Estimates, from a fitted model

For each compound: ML-estimated thermal conductivity [W/(m K)]; ML-estimated volume per atom [Å³]; ML-estimated incompressibility [GPa]; ML-estimated Debye temperature Θ_D [K]; ML-estimated Young modulus [gigapascals]
NaAlS₂ = 3.18 22 34.1 315 39.6
Zn₀.₉Sr₀.₁O = 6.5 12.6 128 391 105
Er₂BP₃ = 5.2 18.9 95 343 131
Zr₂Fe₄P₃ = 5.9 13.2 180 506 271
NaBeP = 14.6 17.2 48.5 517 88
Mn3Ge2Te6 = 1.60 28 28.3 156 36.4
KHo(CrO₄)₂ = 3.28 15.0 54 315 59
S₀.₀₆Ag₀.₄InCu₀.₅₅Te₁.₉₄ = 1.38 31 40.0 177 45.8
OsBr₄ = 1.41 29 13.0 121 19.6
Mn₂PSn = 8.1 15.9 78 321 119
AlGeH₃O₅ = 4.08 10.2 53 498 83
Ba4YB3O10 = 1.62 15.2 76 348 88
LaGaSb₂ = 8.5 28 65 240 81
AlAgBi2 = 21.3 26 51 127 35.3
Cr₄S₁₂Si₃ = 2.74 18.9 44.3 355 74
Dy2Tm2Lu2Si6O21 = 3.88 12.7 160 479 178
GeSbSe = 2.25 28 26.2 193 41.2
Pb₀.₇₂Ca₀.₂₈S = 1.07 25 54 225 74
BaGeAl₂S₆ = 1.01 23 38.4 292 55
Ca₀.₆Mg₀.₄F₂ = 5.00 12.5 81 494 96
Cu₃Si₂Te₆ = 2.19 27 42.4 203 49.9
SmCoTeO = 2.60 18.9 69 221 88
CsI₀.₉Cl₀.₁ = 0.78 47 13.0 127 17.7
Sr₀.₆₄Cd₀.₃₆F₂ = 2.18 14.7 75 341 84
BaPt₃S₅ = 3.09 21 72 205 59
ZrCdS₃ = 1.72 22 63 258 66
C2/m PdGeSe₄ = 5.3 23 28.7 187 39.3
CdSnAs1.4P0.6 = 3.23 27 59 235 66
GaFe3Br9 = 1.05 28 15.9 148 20.9
Zn₀.₈₄Be₀.₀₄Mg₀.₁₀₂Hg₀.₀₁₈Se = 2.67 23 64 266 71
Ba₂AgBi₃TeO₆ = 0.84 20 56 226 74
Sr2CuO2F2 = 4.18 14.2 94 395 132